Estimates for ideal, clean interfaces

Q: What does estimated r2SCAN+rVV10 give for a trigonal Sb2Te(0001)/hexagonal Ta5N6(0001) stack?
A: The work of separation W_sep is 1.72 J m⁻².

Task: estimate the estimated r2SCAN+rVV10 result for a W(110) coating on TiSi2(010) (C49 structure) (remark: this method has passed no lab check, and failed one on pairs that react).
Answer: work of separation W_sep 5.18 J m⁻²

Task: estimate the estimated r2SCAN+rVV10 result for R3c BiFeO3(11-20) on Pna21 CdP2(100).
Answer: work of separation W_sep 1.14 J m⁻²

Q: What does estimated r2SCAN+rVV10 give for Fd-3m LiZn(111) on Pm-3m TaIr3(100)?
A: The work of separation W_sep is 3.76 J m⁻².